Surrogate-model predictions for materials that may not exist:

At the ML-r2SCAN meta-GGA level, crystalline Pt3HfC4 on amorphous ZrO2 with 2 O/nm² between them (remark: a learned potential made the glass) shows a unrelaxed work of separation of 3.37 J/m². At the ML-r2SCAN meta-GGA level, a-HfO₂ covered by Rh₃Mo, with 7 interfacial O atoms per nm² (remark: a learned potential made the glass) shows a unrelaxed work of separation of 2.40 J/m². At the ML-r2SCAN meta-GGA level, a-Al₂O₃ covered by crystalline Rh, with 2 interfacial O atoms per nm² (remark: a learned potential made the glass) shows a unrelaxed work of separation of 1.43 J/m². At the ML-r2SCAN meta-GGA level, a-Al₂O₃ covered by crystalline VTiN₂, with 7 interfacial O atoms per nm² (remark: a learned potential made the glass) shows a unrelaxed work of separation of 3.34 J/m². According to ML-r2SCAN meta-GGA, a-ZrO₂ covered by Ru₃Ca (remark: a learned potential made the glass) has a unrelaxed work of separation of 2.70 J/m². At the ML-r2SCAN meta-GGA level, a-Al₂O₃ covered by largely disordered Ni₃Lu (remark: a learned potential made the glass) shows a unrelaxed work of separation of 3.37 J/m². According to ML-r2SCAN meta-GGA, Sc3Nb on amorphous HfO2 with 4.5 O/nm² between them (remark: a learned potential made the glass) has a unrelaxed work of separation of 3.90 J/m². At the ML-r2SCAN meta-GGA level, a-HfSiO₄ covered by CdV (remark: a learned potential made the glass) shows a unrelaxed work of separation of 0.46 J/m². According to ML-r2SCAN meta-GGA, a-HfO₂ covered by Be₃Ru (remark: a learned potential made the glass) has a unrelaxed work of separation of 3.53 J/m². According to ML-r2SCAN meta-GGA, a-SiO₂ covered by crystalline VN (remark: a learned potential made the glass) has a unrelaxed work of separation of 0.75 J/m². At the ML-r2SCAN meta-GGA level, a-Al₂O₃ covered by AuCu (remark: a learned potential made the glass) shows a unrelaxed work of separation of 0.79 J/m². According to ML-r2SCAN meta-GGA, Ni3Ca on amorphous HfSiO4 (remark: a learned potential made the glass) has a unrelaxed work of separation of 1.82 J/m². At the ML-r2SCAN meta-GGA level, a-HfSiO₄ covered by HfRu (remark: a learned potential made the glass) shows a unrelaxed work of separation of 2.43 J/m². According to ML-r2SCAN meta-GGA, crystalline Hf3TaC4 on amorphous HfO2 (remark: a learned potential made the glass) has a unrelaxed work of separation of 1.99 J/m². At the ML-r2SCAN meta-GGA level, a-ZrO₂ covered by crystalline Ta₃Ni (remark: a learned potential made the glass) shows a unrelaxed work of separation of 3.80 J/m². At the ML-r2SCAN meta-GGA level, a-HfO₂ covered by crystalline Ta₃V (remark: a learned potential made the glass) shows a unrelaxed work of separation of 3.44 J/m². According to ML-r2SCAN meta-GGA, a-ZrO₂ covered by MoSi₃ (remark: a learned potential made the glass) has a unrelaxed work of separation of 1.76 J/m². According to ML-r2SCAN meta-GGA, a-HfO₂ covered by crystalline AlMo (remark: a learned potential made the glass) has a unrelaxed work of separation of 2.43 J/m². At the ML-r2SCAN meta-GGA level, a-ZrO₂ covered by Tc₃Si (remark: a learned potential made the glass) shows a unrelaxed work of separation of 2.14 J/m². According to ML-r2SCAN meta-GGA, a-ZrO₂ covered by LuTa, with 2 interfacial O atoms per nm² (remark: a learned potential made the glass) has a unrelaxed work of separation of 4.54 J/m². According to ML-r2SCAN meta-GGA, a-Al₂O₃ covered by crystalline Zr₃ScN₄, with 7 interfacial O atoms per nm² (remark: a learned potential made the glass) has a unrelaxed work of separation of 4.13 J/m². According to ML-r2SCAN meta-GGA, a-HfO₂ covered by Pd₃Mo (remark: a learned potential made the glass) has a unrelaxed work of separation of 1.37 J/m². At the ML-r2SCAN meta-GGA level, a-Al₂O₃ covered by crystalline MoTiC₂ (remark: a learned potential made the glass) shows a unrelaxed work of separation of 0.94 J/m². At the ML-r2SCAN meta-GGA level, Re3Ti on amorphous HfSiO4 (remark: a learned potential made the glass) shows a unrelaxed work of separation of 2.23 J/m². At the ML-r2SCAN meta-GGA level, a-HfO₂ covered by Y₃Mo, with 7 interfacial O atoms per nm² (remark: a learned potential made the glass) shows a unrelaxed work of separation of 3.42 J/m². According to ML-r2SCAN meta-GGA, crystalline NiN on amorphous HfO2 with 2 O/nm² between them (remark: a learned potential made the glass) has a unrelaxed work of separation of 2.47 J/m². At the ML-r2SCAN meta-GGA level, a-HfSiO₄ covered by crystalline HfWC₂ (remark: a learned potential made the glass) shows a unrelaxed work of separation of 1.34 J/m². According to ML-r2SCAN meta-GGA, a-Al₂O₃ covered by crystalline TaZrC₂ (remark: a learned potential made the glass) has a unrelaxed work of separation of 1.42 J/m². At the ML-r2SCAN meta-GGA level, Co3Hf on amorphous ZrO2 with 7 O/nm² between them (remark: a learned potential made the glass) shows a unrelaxed work of separation of 3.56 J/m². According to ML-r2SCAN meta-GGA, a-Al₂O₃ covered by largely disordered Pb₃Ru, with 2 interfacial O atoms per nm² (remark: a learned potential made the glass) has a unrelaxed work of separation of 1.05 J/m². According to ML-r2SCAN meta-GGA, a-HfO₂ covered by Ca₃Hf (remark: a learned potential made the glass) has a unrelaxed work of separation of 3.02 J/m². At the ML-r2SCAN meta-GGA level, a-HfSiO₄ covered by Ti₃Ir (remark: a learned potential made the glass) shows a unrelaxed work of separation of 2.82 J/m².